Compound & Symmetry & Functional & Remark & Highest-frequency Γ mode without LO–TO splitting [cm^-1] \\
\hline
Ca7W4O19 & C2/m, monoclinic & ML-r²SCAN & without LO-TO splitting & 908 \\
Mo4Ge2O9 & P-3c1, trigonal & ML-r2SCAN+U & without LO-TO splitting & 694 \\
ScBiCr2O6 & R3, rhombohedral & ML-r2SCAN+U & without LO-TO splitting & 665 \\
CaNd2SrO5 & P21/c, monoclinic & ML-r²SCAN & without LO-TO splitting & 578 \\
KNiBr3 & P63/mmc, hexagonal & ML-r2SCAN+U+rVV10 & without LO-TO splitting & 233 \\
Sm3HfZnO5F5 & P-1, triclinic & ML-r²SCAN & without LO-TO splitting & 690 \\
ZrNb4O8 & P-6m2, hexagonal & ML-r²SCAN & without LO-TO splitting & 706 \\
SrGe2O5 & P-1, triclinic & ML-r²SCAN & without LO-TO splitting & 866 \\
Mg2Cu & Fddd, orthorhombic & ML-r²SCAN & without LO-TO splitting & 295 \\
LuSn7Ge7Br59 & F-43m, cubic & ML-r2SCAN+rVV10 & without LO-TO splitting & 296 \\
Ba2SrGa2P4 & C2/m & ML-r2SCAN+rVV10 & without LO-TO splitting & 343 \\
C22H20CdN6O10 & P-1, triclinic & ML-r²SCAN & without LO-TO splitting & 3468 \\
CuV3O9 & C2/c, monoclinic & ML-r2SCANh & without LO-TO splitting & 1045 \\
Sr3Y2O6 & I4/mmm, tetragonal & ML-r²SCAN & without LO-TO splitting & 618 \\
Cd3TeS2 & Fdd2 & ML-r2SCAN+rVV10 & without LO-TO splitting & 286 \\
Cd3Rh2O6 & R-3c, rhombohedral & ML-r²SCAN & without LO-TO splitting & 603 \\
Mg4ZrCd6Ag2 & Pnma, orthorhombic & ML-r²SCAN & without LO-TO splitting & 241 \\
Tl2PbPuBr8 & P2/m & ML-r2SCAN+rVV10 & without LO-TO splitting & 190 \\
Rb2In2Bi2O7 & P1, triclinic & ML-r²SCAN & without LO-TO splitting & 667 \\
Cs2BaTiSe5 & P21, monoclinic & ML-r2SCANh & without LO-TO splitting & 359 \\
LiIn2AgGeS6 & Cc & ML-r²SCAN & without LO-TO splitting & 420 \\
Ra2CuO3 & Immm & ML-r²SCAN & without LO-TO splitting & 442 \\
Ca2ZnSi2O7 & P21/c, monoclinic & ML-r²SCAN & without LO-TO splitting & 1040 \\
MgTlAsI6 & P21, monoclinic & ML-r2SCAN+rVV10 & without LO-TO splitting & 237 \\
La2SbInO7 & Imma, orthorhombic & ML-r²SCAN & without LO-TO splitting & 721 \\
Tl4Ba3O9 & Cm, monoclinic & ML-r2SCAN0 & without LO-TO splitting & 612 \\
Sr2YSnO6 & R3 & ML-r²SCAN & without LO-TO splitting & 652 \\
Pt3Bi2S2 & I213 & ML-r²SCAN & without LO-TO splitting & 349 \\
Ca11HfC24 & C2221, orthorhombic & ML-r²SCAN & without LO-TO splitting & 1949 \\
Pd6FeF12 & R-3, rhombohedral & ML-r²SCAN & without LO-TO splitting & 496 \\
ordered K0.5Rb4.5Tl4F16 & Cmcm, orthorhombic & ML-r²SCAN & without LO-TO splitting & 499 \\
NiSrF4 & C2/c, monoclinic & ML-r²SCAN & without LO-TO splitting & 484 \\